Surrogate-model predictions

ML-estimated HSE06 hybrid DFT run on beta-trisilicon tetranitride in #176, pair made of a titanium atom occupying a silicon lattice site and a titanium atom occupying a silicon lattice site (Ti_Si–Ti_Si) finished: pairing energy for (Ti_Si-Ti_Si)^{-1} from Ti_Si^{-1} + Ti_Si^{0} (positive means attraction) = 0.35 eV